Machine-learned estimates follow: all values approximate what the named method would give, and none is a calculation or measurement. Some random noise has been added.

The ML-HSE06 value of the defect-pair binding energy for the first-neighbour pair formed by one N atom in place of a host Mo atom and a single S atom replacing Mo in monolayer MoTe2 (remark: all defects neutral) is about 1.51 eV.
If ML-HSE06 is used for TiO2 (P42/mnm) containing one Na atom in an interstitial position and interstitial Al as nearest neighbours (remark: all defects neutral), the resulting pair binding energy is 0.3 eV.
Applied to TiO2 (I41/amd) containing one Ni atom in an interstitial position and the Y-on-Ti substitution as nearest neighbours, ML-HSE06 gives the pair binding energy (energy of the isolated neutral defects minus that of the neutral pair) as 3.5 eV.
The defect-defect binding energy for Y2O3 with an interstitial Pt atom sitting right next to the Co interstitial (remark: all defects neutral), according to ML-HSE06, is about 1.4 eV.
For the defect binding energy (pair and separate parts all uncharged, positive means bound) for substitutional Bi on the Hf site and a vacancy left by a missing Hf atom side by side in HfO2 (Pca21), the ML-HSE06 value is 3.64 eV.
Going by ML-HSE06, the pair dissociation energy (energy needed to split the neutral pair into isolated neutral defects) for Ti at an interstitial site immediately neighbouring interstitial O in InGaAs2 (P-4m2) should be 1.9 eV.
Entry for an interstitial Fe atom and the S interstitial in adjacent positions in the bixbyite In2O3 lattice: ML-HSE06 neutral-pair binding energy (positive when the pair is more stable than its separate neutral parts) = 2.4 eV.
When a complex of the H interstitial and the Ca_Al substitutional defect at nearest-neighbour separation in AlN is treated with ML-HSE06, the complex binding energy (sum of the two neutral formation energies minus that of the neutral pair) is 4.21 eV.
With exchange and correlation described by ML-HSE06, the pair binding strength (energy by which the neutral pair lies below its separate neutral constituents) for the Co interstitial and N on the C sublattice on neighbouring sites in 4H-SiC is about 1.3 eV.
Our ML-HSE06 estimate of the binding energy (neutral pair relative to its separate neutral parts, positive if bound) for the nearest-neighbour pair of one Zr atom in an interstitial position and one Mn atom in an interstitial position in GaAs is 1.7 eV.
ML-HSE06 | the 1NN complex of S occupying one Se site with As on the Se sublattice in bulk 2H-WSe2 | association energy (energy released on pairing, with all species neutral) | 0.4 eV
The table lists the ML-HSE06 pair binding energy (neutral charge states, negative if unbound) for a single Sb atom replacing Ge immediately neighbouring the O vacancy in quartz-type GeO2 as 1.78 eV.
The value we adopt for the ML-HSE06 binding energy (neutral pair relative to its separate neutral parts, positive if bound) of one S atom in an interstitial position in the first coordination shell of a single N interstitial in ZrO2 is about 2.6 eV.
With ML-HSE06, the pair binding energy (neutral charge states, negative if unbound) for a defect pair in GaSb with the Au-on-Ga substitution next to P occupying one Sb site is 0.2 eV.
Turning to the first-neighbour pair formed by substitutional Ge on the Mo site and Sb substituting for Mo in monolayer MoSe2 (remark: all defects neutral), the ML-HSE06 pairwise binding energy amounts to 1.07 eV.
For reference, the ML-HSE06 pair binding energy (energy of the isolated neutral defects minus that of the neutral pair) for the nearest-neighbour pair of the Ag_i defect and the B_i defect in La2O3 is about 1.6 eV.
